Estimates for ideal, clean interfaces

When the LuMg(111) [Pm-3m]/CrB4(001) [Pnnm] interface is calculated with ML-r2SCAN+rVV10, the interface separation energy is 3.79 J m⁻².

We ran ML-r2SCAN+rVV10 on Pm-3m NiAl(110) on I4/mmm Ba2SnO4(001) (remark: this method failed a lab check: work of separation) and found that its interface separation energy is 1.06 J m⁻².

When P-3m1 Ta2C(10-10) on Pmc21 AlGaN2(110) [wurtzite (10-10)] is calculated with ML-r2SCAN+rVV10 (remark: this method failed a lab check: work of separation), the interface separation energy is 4.49 J m⁻².

We ran ML-r2SCAN+rVV10 on the HfS2(0001) [P-3m1]/NdGaO3(110) [Pnma] interface and found that its interface separation energy is 0.45 J m⁻².